Estimated by a model fitted to DFT

1. quartz (silicon dioxide) (P3$_2$21), Zr$_\text{Si}$-As$_\text{O}$: ML-predicted DFT-HSE06 pairing energy (positive = bound) for (As$_\text{O}$-Zr$_\text{Si}$)$^{+3}$ formed from As$_\text{O}^{+3}$ + Zr$_\text{Si}^{0}$ 2.54 eV
2. gallium(III) phosphide (GaP), C$_\text{i}$-F$_\text{P}$: ML-estimated DFT-HSE06 (remark: shallow levels aren't counted) trap depth E$_c$ − E$_t$ (+1/+2) 1.85 eV
3. gallium(III) arsenide (GaAs), Cu$_\text{i}$-Be$_\text{i}$: estimated DFT-HSE06 (remark: shallow levels aren't counted) trap level E$_t$ − E$_v$ (+1/+3) 0.45 eV
4. zinc telluride (ZnTe), niobium interstitial migration, q = +2: surrogate DFT-HSE06 migration barrier 1.59 eV
5. zinc-blende SiGe (F-43m), As on Ge's site next to K on Ge's site, an ordered alloy: surrogate DFT-HSE06 pairing energy (positive = bound) for (As$_\text{Ge}$-K$_\text{Ge}$)$^{-2}$ formed from As$_\text{Ge}^{+1}$ + K$_\text{Ge}^{-3}$ 1.03 eV
6. 4H-carborundum (P6$_3$mc), Pt$_\text{Si}$-P$_\text{Si}$: ML-estimated DFT-HSE06 pairing energy (positive = bound) for (P$_\text{Si}$-Pt$_\text{Si}$)$^{-1}$ formed from P$_\text{Si}^{+1}$ + Pt$_\text{Si}^{-2}$ 0.93 eV
7. β-Ga2O3 (C2/m), interstitial C next to interstitial Ni: surrogate DFT-HSE06 pairing energy (positive = bound) for (C$_\text{i}$-Ni$_\text{i}$)$^{+3}$ formed from C$_\text{i}^{+1}$ + Ni$_\text{i}^{+2}$ -0.63 eV
8. zircon-type hafnium orthosilicate (I4$_1$/amd), germanium interstitial migration, q = -2: surrogate DFT-r2SCAN migration barrier 0.77 eV
9. bixbyite indium sesquioxide (Ia$\bar{3}$), C$_\text{In}$-Al$_\text{In}$: ML-predicted DFT-HSE06 (remark: shallow levels aren't counted) trap level E$_t$ − E$_v$ (+1/+2) 0.69 eV
10. rock salt titanium monocarbide (Fm$\bar{3}$m), diffusion of carbon-site lanthanum via carbon vacancies: estimated DFT-r2SCAN migration barrier 4.78 eV
11. wurtzite AlN (P63mc), Mn on Al's site next to a vacancy of Al: estimated DFT-HSE06 pairing energy (positive = bound) for (Mn$_\text{Al}$-Va$_\text{Al}$)$^{-3}$ formed from Mn$_\text{Al}^{-1}$ + Va$_\text{Al}^{-2}$ -0.01 eV
12. zircon-type ZrSiO$_4$ (I4$_1$/amd), antimony interstitial migration, q = -1: ML-predicted DFT-r2SCAN migration barrier 0.47 eV
13. CuAu-I ordered InGaAs$_2$ (P$\bar{4}$m2), Si$_\text{As}$-Mg$_\text{Ga}$, long-range-ordered alloy: ML-estimated DFT-HSE06 pairing energy (positive = bound) for (Mg$_\text{Ga}$-Si$_\text{As}$)$^{-1}$ formed from Mg$_\text{Ga}^{-1}$ + Si$_\text{As}^{-1}$ + h⁺ -0.17 eV
14. α-Al2O3 (R-3c), Ca on Al's site next to Sn on Al's site: estimated DFT-HSE06 pairing energy (positive = bound) for (Ca$_\text{Al}$-Sn$_\text{Al}$)$^{+1}$ formed from Ca$_\text{Al}^{0}$ + Sn$_\text{Al}^{+1}$ 0.29 eV
15. rhombohedral lanthanum aluminum oxide (R$\bar{3}$c), palladium interstitial migration, q = +4: surrogate DFT-r2SCAN migration barrier 2.67 eV
16. polar orthorhombic hafnium dioxide (Pca2$_1$), palladium interstitial migration, q = +1: ML-predicted DFT-HSE06 migration barrier 1.73 eV